Surrogate-model predictions:

At the ML-r2SCAN+rVV10 with HSE06 band edges level, Ti<sub>Cu</sub> in silver copper magnesium telluride (AgCuMg<sub>2</sub>Te<sub>4</sub>) (space group I-4) (in the growth environment that most promotes this defect) (remark: further charges may be stable) shows a defect formation energy at the valence band maximum (q = +1) of 0.4 eV.
According to ML-r2SCAN+rVV10 with HSE06 band edges, Ta<sub>Po</sub> in CaPo<sub>2</sub>Sn (space group R-3m) (in the growth environment that most promotes this defect) (remark: further charges may be stable) has a defect formation energy at the valence band maximum (q = +1) of 3.4 eV.
At the ML-r2SCAN with HSE06 band edges level, Vac<sub>Pb</sub> in lead zirconium oxide (PbZr<sub>3</sub>O<sub>8</sub>) (space group I-42m) (in the growth environment that most promotes this defect) (remark: further charges may be stable) shows a defect formation energy at the valence band maximum (q = +1) of 3.3 eV.
According to ML-r2SCAN+rVV10 with HSE06 band edges, Li<sub>Hg</sub> in mercury cadmium sulfide (HgCd<sub>2</sub>S<sub>3</sub>) (space group Cc) (in the growth environment that most promotes this defect) (remark: further charges may be stable) has a defect formation energy at the valence band maximum (q = +1) of 1.1 eV.
At the ML-r2SCAN+rVV10 with HSE06 band edges level, Sn<sub>In</sub> in chalcopyrite AgInTe<sub>2</sub> (in the growth environment that most promotes this defect) (remark: further charges may be stable) shows a defect formation energy at the valence band maximum (q = +1) of -0.1 eV.
According to ML-r2SCAN+rVV10 with HSE06 band edges, H vacancy in NaBN2H6 (space group P21/c) (in the growth that favours it most) (remark: further charges may be stable) has a defect formation energy at the valence band maximum (q = +1) of -1.3 eV.
According to ML-r2SCAN with HSE06 band edges, Cl<sub>Se</sub> in magnesium chromium selenide (MgCr<sub>2</sub>Se<sub>4</sub>) (space group Fd-3m) (in the growth environment that most promotes this defect) (remark: further charges may be stable) has a defect formation energy at the valence band maximum (q = +1) of -0.3 eV.
At the ML-r2SCAN with HSE06 band edges level, interstitial F in NaGa3O2F6 (space group P-3m1) (in the growth that favours it most) (remark: further charges may be stable) shows a defect formation energy at the valence band maximum (q = +1) of 1.3 eV.